MnPd(101) (P4/mmm) on a strontium selenide (100) (Fm3̄m) substrate / ML-r²SCAN+rVV10 with HSE06 band edges (remark: this method failed a lab check) / electron barrier 0.86 eV
K₀.₅Ag₀.₅Nb₀.₇₅Sb₀.₂₅O₃/NaSb₀.₅Nb₀.₅O₃, coherently strained to (001)-oriented KTa₀.₅Nb₀.₅O₃ / an ML model of a dielectric-dependent hybrid+SOC (remark: this method failed a lab check) / hole barrier from the first layer into the second 0.46 eV
BaAgAs2 in Cmcm, (061) surface / ML-r²SCAN+rVV10 / surface energy 0.69 J/m2
NbSc₁₅ in Cmmm / ML-r2SCAN / formation energy 0.08 eV/atom
Ce₄S₂₂Tm₁₁ in C2/m / ML-r2SCAN / shear modulus 40.2 GPa
AgNaO₄W in Pnma / ML-r2SCAN (remark: without LO-TO splitting) / highest zone-center phonon frequency 941 cm-1
Mg6V60Co9Ni5 in P4/mbm / ML-r2SCAN / bulk modulus 163 GPa
Hf₅O₆S₄ in Pbca, O vacancy diffusion, ion charge: -2, path: the easiest / ML-r²SCAN on a learned potential's paths / migration barrier 1.02 eV
TiVNi2 in Amm2, (100) surface / an ML model of the study of adsorption in HSE06 (starting from r²SCAN's structures) / adsorption energy of F by HSE06 -2.08 eV
K₂O₄S in Fddd / ML-r2SCAN (remark: without LO-TO splitting) / highest zone-center phonon frequency 1126 cm-1
IrRe₂U₂ in I4/mmm / ML-r2SCAN / formation energy -0.25 eV/atom
Ce₂IrV in P2₁/m / ML-r2SCAN / phonon-limited resistivity at 300 K 115 μΩ cm
Ag₂Cl₂₄Cu₆NaPa₃ in P2₁ / ML-r2SCAN / electronic permittivity by r2SCAN 4.05
ordered Ge₀.₅Si₀.₅S₂ in I4̄, Bi_Ge center / ML-DD-RSH-CAM (remark: further charges may be stable) / transition level above valence band (+1/0) 1.96 eV
a-ZrO₂–crystalline HfTi interface / ML-r2SCAN (remark: a learned potential made the glass; this method failed a lab check) / effective work function 3.58 eV
a-HfSiO₄–BaGa interface, interfacial oxygen 2 nm⁻² / ML-r2SCAN (remark: a learned potential made the glass; this method failed a lab check) / effective work function 3.66 eV
InSe3 in P-421m, Se vacancy / ML-r²SCAN with HSE06 band edges (remark: further charges may be stable) / transition level above valence band (+1/0) 0.38 eV
Ag2V4O11 in C2/m, W on V's site / ML-HSE06 (remark: further charges may be stable) / transition level above valence band (+1/0) 1.83 eV
a-La₀.₆Zr₀.₄O₁.₄₆N₀.₁₆/indium arsenide / ML-r²SCAN with hybrid band edges (remark: a learned potential made the glass; this method failed a lab check) / electron barrier 3.04 eV
alpha-Al, strontium dissolved at low concentration / ML-r2SCAN / heat of solution from its element 1.71 eV
BePt(201) surface in P2₁3 / ML-r2SCAN / surface energy 1.92 J/m2
R3m GeTe(11-20) on Im-3m W(100), fit 2 / ML-r²SCAN+rVV10 (remark: this method failed a lab check) / work of separation 3.46 J/m²
B₂Ba₆Li₃N₇(110) surface in P2₁ / ML-r2SCAN / surface energy 0.58 J/m2
ordered Ca₀.₅Ba₀.₅Te(100) surface in P2₁3 / ML-r2SCAN / surface energy 0.35 J/m2
Al₂Be₃SnTe₄(201̄) surface in C2 / ML-r²SCAN+rVV10 / ionization energy 5.03 eV
Ga₄Hf₂Mg₄PdPt₂ in C2/c / ML-r2SCAN / plasma frequency 3.39 eV
ThGeC6 in P63mc / ML-HSE06 / estimated band gap 2.00 eV
GaPtTi₂ in I4/mmm / ML-r2SCAN / estimated band gap 0.00 eV
Hf4Ge5Se in Cmcm / ML-r2SCAN / bulk modulus 124 GPa
molybdenum ditelluride (0001) (P6₃/mmc) on rubidium bromide (110) (Fm3̄m) / ML-r²SCAN+rVV10 (remark: this method failed a lab check) / work of separation 0.20 J/m²
non-crystalline La₀.₃₂Al₀.₃Zr₀.₂₄Si₀.₁₄O₁.₆₉ / ML-r2SCAN (remark: a learned potential made the glass) / static dielectric constant 16.5
Hf₂In₃Nb₄Te₃ in C2/c / ML-r2SCAN / estimated band gap 0.00 eV